Co2Ag6PdCl12 (P4/mmm) was studied in ML-r2SCAN+rVV10 and r2SCAN, where its hole–LO-phonon Fröhlich coupling αh equals 2.61. Within ML-r2SCAN, ScHfZnAl (P4mm) is found to have an elastic constant C66 of 87.0 GPa. CsGa4O(OH)3F8 (Cm) was studied in ML-r2SCAN, where its mh* (∥ c) equals 12.9 mₑ. Cs2UI4Cl2 (I4/mmm) was studied in ML-r2SCAN+rVV10 shifted to the HSE06 gap, where its real part of the refractive index for E ∥ c at 589 nm equals 1.88.